Predictions of a model fitted to DFT for real and hypothetical materials (not simulated directly)

ML-r2SCAN with HSE06 band edges predicts that SnP3 on CdSe(10-10) (remark: this method failed a lab check) has an electron barrier of 0.05 eV.